ML estimates (not calculations)

ML-r2SCAN run on orthorhombic Y2Co2O5 (Pnma) finished: distance to the next conduction band of its spin = 0.06 eV
ML-r2SCAN run on rhombohedral TiGe7 (R-3m) finished: states at Fermi level = 0.192 per eV per atom
ML-r2SCAN run on orthorhombic CoZn2Ga (Imm2) finished: lowest plasmon = 14.8 eV
ML-r2SCAN run on tetragonal VTcAgO2 (P-4m2) finished: lead of parallel spins over the best other order = -43 meV per magnetic atom
ML-r²SCAN+rVV10 run on tetragonal FrRb3AgAsS4 (I-4m2), T = 300 K finished: median free path (heat carriers) = 8.4 nm
ML-r²SCAN shifted to the HSE06 gap run on trigonal TlCaZrF7 (P3m1) finished: direct absorption at 589 nm = 0.0 per μm
ML-r2SCAN run on monoclinic Ta2FeP6 (C2/m) finished: largest spin moment within a sphere = 0.66 μB
ML-r2SCAN run on Ga2Fe2CoIr2Rh (P63/mmc) finished: elastic constant (C12) = 166 GPa
ML-r²SCAN shifted to the HSE06 gap run on Cs2Li9Mn5H30 (P21/c) finished: onset of direct absorption at 10 per μm = 4.37 eV
ML-r²SCAN+U+rVV10 run on CaMn3Br8 (R-3m), at 300 K finished: lattice thermal conductivity (c) = 0.61 W/(m K)
ML-r2SCAN run on orthorhombic Ba2Al19Ni4 (Aem2) finished: resistivity times mean free path along worst axis = 36.1 ×10⁻¹⁶ Ω m²
ML-r2SCAN run on BaTiTeO6 (P312) finished: largest longitudinal d = 1.1 pC/N